Output of a DFT surrogate for materials that may not exist (not first-principles results):

amorphous Si0.9B0.1O0.78N0.78 on InGaAs2
functional: ML-r2SCAN with hybrid band edges
remark: a learned potential made the glass; this method failed a lab check
conduction band offset (insulator relative to the semiconductor): 3.87 eV

amorphous Ta0.6Y0.4O2.1 on monolayer MoS2
functional: ML-r2SCAN with hybrid band edges
remark: a learned potential made the glass; this method failed a lab check
conduction band offset (insulator relative to the semiconductor): 1.92 eV

a-Si0.8Zn0.2O1.8/monolayer WSe2 interface
functional: ML-r2SCAN with hybrid band edges
remark: a learned potential made the glass; this method failed a lab check
conduction band offset (insulator relative to the semiconductor): 1.47 eV

amorphous Sc0.8B0.2O1.5 on InGaP2
functional: ML-r2SCAN with hybrid band edges
remark: a learned potential made the glass; this method failed a lab check
conduction band offset (insulator relative to the semiconductor): 2.22 eV

a-Nb2O5/monolayer MoSe2 interface
functional: ML-r2SCAN with hybrid band edges
remark: a learned potential made the glass; this method failed a lab check
conduction band offset (insulator relative to the semiconductor): -0.14 eV

amorphous Si0.9Sr0.1O1.9 on Si
functional: ML-r2SCAN with hybrid band edges
remark: a learned potential made the glass; this method failed a lab check
conduction band offset (insulator relative to the semiconductor): 2.67 eV

a-Tb2N3/InP interface
functional: ML-r2SCAN with hybrid band edges
remark: a learned potential made the glass; this method failed a lab check; 4f levels left out
conduction band offset (insulator relative to the semiconductor): 0.83 eV

a-P0.6Pd0.4O2.3/GaN interface
functional: ML-r2SCAN with hybrid band edges
remark: a learned potential made the glass; this method failed a lab check
conduction band offset (insulator relative to the semiconductor): 1.50 eV

a-Y0.7Ti0.3O1.2N0.3/4H-SiC interface
functional: ML-r2SCAN with hybrid band edges
remark: a learned potential made the glass; this method failed a lab check
conduction band offset (insulator relative to the semiconductor): -0.20 eV

amorphous Zn0.9La0.1O1.05 on 4H-SiC
functional: ML-r2SCAN with hybrid band edges
remark: a learned potential made the glass; this method failed a lab check
conduction band offset (insulator relative to the semiconductor): -1.69 eV

amorphous Ta0.8Si0.2O2.4 on monolayer WS2
functional: ML-r2SCAN with hybrid band edges
remark: a learned potential made the glass; this method failed a lab check
conduction band offset (insulator relative to the semiconductor): 0.70 eV

a-Ca0.7La0.3O1.15/Si interface
functional: ML-r2SCAN with hybrid band edges
remark: a learned potential made the glass; this method failed a lab check
conduction band offset (insulator relative to the semiconductor): 1.28 eV

amorphous GaYO3 on GaN
functional: ML-r2SCAN with hybrid band edges
remark: a learned potential made the glass; this method failed a lab check
conduction band offset (insulator relative to the semiconductor): 0.98 eV

a-Ti0.6Be0.4O1.6/GaN interface
functional: ML-r2SCAN with hybrid band edges
remark: a learned potential made the glass; this method failed a lab check
conduction band offset (insulator relative to the semiconductor): 0.82 eV

a-N0.6In0.4O1.5/4H-SiC interface
functional: ML-r2SCAN with hybrid band edges
remark: a learned potential made the glass; this method failed a lab check
conduction band offset (insulator relative to the semiconductor): -0.31 eV

a-Ca0.9Pr0.1O1.05/GaN interface
functional: ML-r2SCAN with hybrid band edges
remark: a learned potential made the glass; this method failed a lab check; 4f levels left out
conduction band offset (insulator relative to the semiconductor): 1.03 eV

a-Hf0.6Ga0.4O1.8/monolayer WSe2 interface
functional: ML-r2SCAN with hybrid band edges
remark: a learned potential made the glass; this method failed a lab check
conduction band offset (insulator relative to the semiconductor): 0.91 eV

amorphous Y0.8Al0.2O1.5 on InGaAs2
functional: ML-r2SCAN with hybrid band edges
remark: a learned potential made the glass; this method failed a lab check
conduction band offset (insulator relative to the semiconductor): 2.76 eV

a-Nb0.8Ta0.2O2.5/monolayer MoS2 interface
functional: ML-r2SCAN with hybrid band edges
remark: a learned potential made the glass; this method failed a lab check
conduction band offset (insulator relative to the semiconductor): 0.44 eV

a-Zr0.9Al0.1O1.95/Ge interface
functional: ML-r2SCAN with hybrid band edges
remark: a learned potential made the glass; this method failed a lab check
conduction band offset (insulator relative to the semiconductor): 2.20 eV

a-GaHoO3/Si interface
functional: ML-r2SCAN with hybrid band edges, after melting in r2SCAN
remark: this method failed a lab check; 4f levels left out
conduction band offset (insulator relative to the semiconductor): 0.72 eV

a-HfMgO3/4H-SiC interface
functional: ML-r2SCAN with hybrid band edges
remark: a learned potential made the glass; this method failed a lab check
conduction band offset (insulator relative to the semiconductor): 0.71 eV

a-Zr0.9Sm0.1O1.95/4H-SiC interface
functional: ML-r2SCAN with hybrid band edges
remark: a learned potential made the glass; this method failed a lab check; 4f levels left out
conduction band offset (insulator relative to the semiconductor): 0.28 eV

a-Ti0.6Hf0.4O2/monolayer MoS2 interface
functional: ML-r2SCAN with hybrid band edges
remark: a learned potential made the glass; this method failed a lab check
conduction band offset (insulator relative to the semiconductor): 0.94 eV